The numbers that follow are not calculations or measurements: all are machine-learned estimates of what the specified method would give. Some random noise has been added.

Within estimated r²SCAN, the segregation energy per atom (most stable interface position minus a position inside the semiconductor) for an interface between amorphous La$_{0.6}$Al$_{0.4}$O$_{1.5}$ and germanium(001) containing an interstitial Zr atom (remark: an idealized interface; a learned potential made the glass) comes to -6.8 eV.
For the dopant segregation energy (positive if the dopant prefers the semiconductor interior to every interface site) for a single H interstitial at the buried interface of amorphous Ga$_{0.7}$La$_{0.3}$O$_{1.5}$-covered silicon(001) (remark: an idealized interface; a learned potential made the glass), the estimated r²SCAN value is -1.37 eV.
The estimated r²SCAN functional places the bulk-to-interface segregation energy for a substitutional N atom at the interface between Mo$_3$Ge (A15) and silicon(111) (remark: an idealized interface) at -2.07 eV.
For substitutional B on the Si site at the interface that silicon(111) forms with magnesium (hcp) (remark: an idealized interface), the interfacial segregation energy (energy at the preferred interface site, taking the semiconductor interior as zero) expected from estimated r²SCAN is -0.62 eV.
